ML estimates for real and hypothetical materials (not calculations)

With ML-r²SCAN+rVV10 with HSE06 band edges, we obtain for the point defect Te(S) in Mg4 S1 Te3 [Pmn21] (remark: further charges may be stable) a donor level (1+/0) above E_v of 0.15 eV. Calculations on Ga on Cd's site in MgCd3Se4 [P-43m] with ML-DD-RSH-CAM (remark: further charges may be stable) yield a donor level (1+/0) above E_v of 2.66 eV. Calculations on the point defect N(O) in Bi2 O6 Zn1 Zr1 [R3] with ML-r²SCAN with HSE06 band edges (remark: further charges may be stable) yield a donor level (1+/0) above E_v of 1.07 eV. Calculations on the point defect Bi(N) in Cu2 H8 N8 Si8 [P21/c] with ML-r²SCAN+rVV10 with HSE06 band edges (remark: further charges may be stable) yield a donor level (1+/0) above E_v of 0.88 eV. With ML-r²SCAN with HSE06 band edges, we obtain for the point defect Nb(As) in As1 O4 Tl1 [I41/amd] (remark: further charges may be stable) a donor level (1+/0) above E_v of 0.82 eV. Calculations on the point defect F(Te) in marcasite-type OsTe2 with ML-DD-RSH-CAM (remark: further charges may be stable) yield a donor level (1+/0) above E_v of 0.20 eV. With ML-r²SCAN+rVV10 with HSE06 band edges, we obtain for the point defect Cl(S) in Pt1 S2 [P-3m1] (remark: further charges may be stable) a donor level (1+/0) above E_v of 0.78 eV. Calculations on the point defect In(Ca) in Ca2 In2 O5 [Ima2] with ML-r²SCAN with HSE06 band edges (remark: further charges may be stable) yield a donor level (1+/0) above E_v of 2.51 eV. With ML-DD-RSH-CAM, we obtain for N vacancy in AlN [Fm-3m] (remark: further charges may be stable) a donor level (1+/0) above E_v of 5.41 eV. Calculations on the point defect Y(i) in Bi2 O7 Y2 [Cm] with ML-HSE (remark: further charges may be stable) yield a donor level (1+/0) above E_v of 2.07 eV. With ML-r²SCAN+rVV10 with HSE06 band edges, we obtain for the point defect H(i) in Cd1 Cu2 Ge1 Se2 Te2 [Fmm2] (remark: further charges may be stable) a donor level (1+/0) above E_v of 0.57 eV. With ML-r²SCAN with HSE06 band edges, we obtain for the point defect Cl(O) in As1 Au1 O4 [C2/c] (remark: further charges may be stable) a donor level (1+/0) above E_v of 2.14 eV.